Al4Cs2P6Si (P-4m2), phosphorus monovacancy
functional: ML-HSE
remark: further charges may be stable
transition level ε(0/+1) measured from the VBM: 1.34 eV

As4FeSi4 (P1), aluminum incorporated on the arsenic sublattice
functional: ML-HSE
remark: further charges may be stable
transition level ε(0/+1) measured from the VBM: 0.49 eV

dolomite-type B2MgO6Sn, fluorine incorporated on the oxygen sublattice
functional: ML-r²SCAN with HSE06 band edges
remark: further charges may be stable
transition level ε(0/+1) measured from the VBM: 4.59 eV

In2MgS2Se2 (P1), lithium incorporated on the magnesium sublattice
functional: ML-DD-RSH-CAM
remark: further charges may be stable
transition level ε(0/+1) measured from the VBM: 0.48 eV

Al2BiSe4 (P4/nnc), bromine incorporated on the selenium sublattice
functional: ML-r²SCAN+rVV10 with HSE06 band edges
remark: further charges may be stable
transition level ε(0/+1) measured from the VBM: 2.23 eV

Ag10Si4O13 (P-1), P on Si's site
functional: ML-r²SCAN with HSE06 band edges
remark: further charges may be stable
transition level ε(0/+1) measured from the VBM: 1.59 eV

CaNiP2O7 (P-1), interstitial O
functional: ML-r²SCAN with HSE06 band edges
remark: further charges may be stable
transition level ε(0/+1) measured from the VBM: 1.14 eV

InAlN2 (Pmc21), N vacancy
functional: ML-r²SCAN with HSE06 band edges
remark: further charges may be stable
transition level ε(0/+1) measured from the VBM: 2.50 eV

PtS2 (P-3m1), platinum self-interstitial
functional: ML-HSE
remark: further charges may be stable
transition level ε(0/+1) measured from the VBM: 0.60 eV

Ag2CdS5Tl2U (Cmmm), strontium incorporated on the silver sublattice
functional: ML-HSE
remark: further charges may be stable
transition level ε(0/+1) measured from the VBM: 1.37 eV

BaO6Se2Zn3 (R3c), oxygen self-interstitial
functional: ML-r²SCAN with HSE06 band edges
remark: further charges may be stable
transition level ε(0/+1) measured from the VBM: 0.75 eV

C6H5Tl2NaO7 (P-1), oxygen monovacancy
functional: ML-HSE
remark: further charges may be stable
transition level ε(0/+1) measured from the VBM: 1.08 eV

Al2GeO5 (P-1), chromium incorporated on the aluminum sublattice
functional: ML-r²SCAN with HSE06 band edges
remark: further charges may be stable
transition level ε(0/+1) measured from the VBM: 1.83 eV

AgO4SrV (P2_1/m), silver self-interstitial
functional: ML-r²SCAN with HSE06 band edges
remark: further charges may be stable
transition level ε(0/+1) measured from the VBM: 3.09 eV

MgN2Sn (I-42d), technetium incorporated on the tin sublattice
functional: ML-r²SCAN with HSE06 band edges
remark: further charges may be stable
transition level ε(0/+1) measured from the VBM: 2.05 eV

BN (F-43m), silicon incorporated on the boron sublattice
functional: ML-r²SCAN
remark: further charges may be stable
transition level ε(0/+1) measured from the VBM: 5.37 eV

N2SnZn (I-42d), nitrogen monovacancy
functional: ML-DD-RSH-CAM
remark: further charges may be stable
transition level ε(0/+1) measured from the VBM: 1.26 eV

Al2GeSe5 (Pnnm), germanium self-interstitial
functional: ML-DD-RSH-CAM
remark: further charges may be stable
transition level ε(0/+1) measured from the VBM: 1.78 eV

I6K2LiY (R-3m), potassium self-interstitial
functional: ML-r²SCAN with HSE06 band edges
remark: further charges may be stable
transition level ε(0/+1) measured from the VBM: 3.39 eV

AlNbO4 (Pbcn), oxygen monovacancy
functional: ML-DD-RSH-CAM
remark: further charges may be stable
transition level ε(0/+1) measured from the VBM: 4.73 eV

MgO5Se2 (Pbcn), chlorine incorporated on the oxygen sublattice
functional: ML-DD-RSH-CAM
remark: further charges may be stable
transition level ε(0/+1) measured from the VBM: 3.20 eV

TeSe2 (R-3m), Nb on Te's site
functional: ML-HSE
remark: further charges may be stable
transition level ε(0/+1) measured from the VBM: 0.40 eV

As2Se3 (P-1), fluorine incorporated on the selenium sublattice
functional: ML-HSE
remark: further charges may be stable
transition level ε(0/+1) measured from the VBM: 0.79 eV

K4Mo4O16Th (C2/c), oxygen monovacancy
functional: ML-HSE
remark: further charges may be stable
transition level ε(0/+1) measured from the VBM: 4.34 eV

MgO4Sc2 (Fd-3m), gold incorporated on the magnesium sublattice
functional: ML-r²SCAN with HSE06 band edges
remark: further charges may be stable
transition level ε(0/+1) measured from the VBM: 1.96 eV

As4Ga2SiZn (I-42m), promethium incorporated on the zinc sublattice
functional: ML-r²SCAN with HSE06 band edges
remark: further charges may be stable; 4f levels left out
transition level ε(0/+1) measured from the VBM: 1.58 eV

Ag2Ga2SeS3 (C2), Te on Ga's site
functional: ML-DD-RSH-CAM
remark: further charges may be stable
transition level ε(0/+1) measured from the VBM: 1.41 eV

Be7Ge3N10Si (P222_1), nitrogen antisite on the silicon site
functional: ML-DD-RSH-CAM
remark: further charges may be stable
transition level ε(0/+1) measured from the VBM: 2.77 eV

SnGeTe2 (Cc), interstitial Te
functional: ML-r²SCAN+rVV10 with HSE06 band edges
remark: further charges may be stable
transition level ε(0/+1) measured from the VBM: 0.07 eV

CuLuSSe2Sr (Cmcm), copper antisite on the strontium site
functional: ML-r²SCAN with HSE06 band edges
remark: further charges may be stable
transition level ε(0/+1) measured from the VBM: 0.01 eV

Ca2NO3P (Pnma), oxygen monovacancy
functional: ML-r²SCAN with HSE06 band edges
remark: further charges may be stable
transition level ε(0/+1) measured from the VBM: 1.79 eV

CsMgF3 (Pm-3m), Mg on Cs's site
functional: ML-r²SCAN with HSE06 band edges
remark: further charges may be stable
transition level ε(0/+1) measured from the VBM: 7.10 eV